Machine-learning estimates, not calculations

[ML-r²SCAN] cuprite Cu2O (space group Pn-3m), Ti_i migration, charge state +2: migration barrier = 0.69 eV
[ML-predicted r²SCAN] LiTaO3 (space group R3c), Au migration by the interstitial mechanism, rhombohedral, charge -1: migration barrier = 1.09 eV
[ML-r²SCAN] wurtzite ZnO (space group P6_3mc), N–vacancy pair moving on the O sublattice, charge state -1: migration barrier = 2.64 eV
[ML-r²SCAN] C (space group Fd-3m), Cr migration by the interstitial mechanism, diamond-cubic, charge 0: migration barrier = 2.65 eV